ML estimates (not calculations).

Within ML-r2SCAN+rVV10, Ir2O2S (P-3m1) is found to have a ΔEf of -0.5 eV per atom.

tetragonal Be₃Zn₂Si₅As₁₀ (#82) was studied in ML-r2SCAN+rVV10, where its incompressibility equals 83 GPa.

a-Si₀.₅₇Ti₀.₃₁Ga₀.₁₂O₁.₉₄ was studied in ML-r2SCAN+rVV10 (remark: a learned potential made the glass), where its energy of formation from the elements equals -2.9 eV per atom.

Within ML-DFT-r2SCAN, a dilute Ge solute in hexagonal Zr (#191) is found to have a solution energy relative to the elemental solute of -1.1 eV.

Within ML-r2SCAN+rVV10, amorphous Hf44Ti34Ta16Si6 oxide (remark: a learned potential made the glass) is found to have a gravimetric density of 7.0 g/cc.

Within ML-DFT-r2SCAN, monoclinic BaY₆SiCl₂O₁₁ (#9) is found to have a shear modulus μ of 51 GPa.

Within ML-DFT-r2SCAN, orthorhombic AgSc(CS₃)₂ (#44) is found to have an effective mass (holes) of 1.7 m0.

Within ML-DD-RSH-CAM, a substitutional Co impurity at the Ta site in cubic BaTaF₇ (#205) (remark: further charges may be stable) is found to have an ε(+/0) − Ev of 2.6 eV.